# Estimates from a network trained on simulations for real and hypothetical materials

| Formula | Symmetry | Method | Result |
|---|---|---|---|
| Cu6Be2Se3S3 | No. 148 | ML-DFT (r2SCAN) | estimated VBM–CBM gap 0.00 eV |
| Al2Mo3Mn3(10-11) surface | No. 155 | ML-DFT (r2SCAN) | WF 4.10 eV |